However they are worded, all statements below give machine-learned estimates of the named method's results, not calculations or measurements. Some random noise has been added.

Evaluating the complex binding energy (sum of the two neutral formation energies minus that of the neutral pair) for interstitial Li and P on the O sublattice in adjacent positions in the tetragonal SrTiO3 lattice with ML-HSE06 gives about 2.2 eV.
In ML-HSE06, the neutral-pair binding energy associated with the P_Al substitutional defect in the first coordination shell of a single La atom replacing Al in zinc-blende AlAs is about 0.5 eV.
Question: For the Al_Mo substitutional defect as a nearest neighbour of the Br_S substitutional defect in bulk 2H-MoS2, what is the binding energy (energy released when two neutral defects form a neutral pair) in ML-HSE06? Answer: about 1.5 eV.
The value we adopt for the ML-HSE06 neutral complex binding energy of bixbyite Y2O3 containing a single As atom replacing O and the O_i defect as nearest neighbours is 1.86 eV.
